Sc2S3 (Cc); ML-HSEsol; estimated band gap 2.1 eV
Zn3GaB3N6 (P2_1, No. 4); ML-HSE; estimated band gap 3.9 eV
InO (Pnnm, No. 58); ML-HSE; estimated band gap 2.0 eV
Cu2GaAlO4 (C2/m, No. 12); ML-HSE; estimated band gap 2.9 eV
pyrite-type AuSb2; ML-HSE06 with spin-orbit coupling; estimated band gap 0.0 eV
Ca2BrH3 (R-3m); ML-HSE; estimated band gap 3.1 eV
MgGd2O4 (Cmcm); ML-PBE0; estimated band gap 5.3 eV
Co3Ga3O8 (P4_332, No. 212); ML-G0W0 with spin-orbit coupling; estimated band gap 3.0 eV
InTbSe3 (Pnma, No. 62); ML-DD-RSH-CAM with spin-orbit coupling (remark: 4f levels left out); estimated band gap 1.6 eV
Mg4InAsTe4 (P2_1, No. 4); ML-HSE; estimated band gap 2.5 eV
KH4Cl5 (I4_1/a, No. 88); ML-HSE; estimated band gap 7.2 eV
Ce3AgGeS7 (P6_3, No. 173); ML-HSE; estimated band gap 2.9 eV